Q: What does ML-r2SCAN+U+rVV10 give for Cl6RbSrV (space group P312, trigonal)?
A: The Debye temperature of the mean phonon frequency is 292 K.

Q: What does ML-r2SCAN meta-GGA give for MoO5Zn2 (space group C2/c, monoclinic)?
A: The Debye temperature of the mean phonon frequency is 668 K.

Task: estimate the ML-r2SCAN meta-GGA result for GeIn2MgN4 (space group I-42m, tetragonal).
Answer: Debye temperature of the mean phonon frequency 741 K

Q: What does ML-r2SCAN meta-GGA give for AgBi4F13 (space group I-4)?
A: The Debye temperature of the mean phonon frequency is 404 K.